Machine-learning estimates for real and hypothetical materials (not first-principles results)

CoZrF6 (cobalt zirconium fluoride) [Fm-3m, cubic], sulfur substituting for fluorine (S(F)) / ML-HSE06 hybrid DFT (remark: further charges may be stable) / E(0/-1) - E_VBM 3.2 eV